Estimates, from a fitted model

Columns: ML-estimated work function [eV]; ML-estimated incompressibility [gigapascals]; ML-estimated Debye temperature [K]; ML-estimated highest optical phonon frequency [cm-1]
Y4C3 | 2.89, 87, 334, 525
ZnCdO2 | 4.62, 132, 340, 524
BiSeCl | 5.16, 30.0, 149, 227
CsBi0.68Sb0.32O2 | 3.69, 25.9, 157, 642
Sn0.9956Te0.95Se0.05 | 4.74, 38.2, 200, 55.1
TlAs3PbSe6 | 5.11, 31.9, 166, 250
LiHgC6Au3N6 | 5.16, 20.2, 167, 2280
CH5N2InI3 [Pm-3m] | 4.79, 10.7, 142, 2934
PC5 | 4.77, 91, 711, 1548
La0.3Nd0.7 | 3.12, 30.8, 154, 124
BaSiCd | 2.49, 40.4, 237, 264
PbBi0.9Si1.1Te4 | 5.05, 30.9, 149, 313
CdHgCSCl2 | 5.21, 22.6, 151, 954
La0.65Mn2O7Sr2.35 [I4/mmm, tetragonal] | 4.48, 136, 476, 675
Sr0.11La0.89B6 | 2.62, 171, 755, 1186
Te0.9Se0.1 | 5.00, 20.3, 152, 165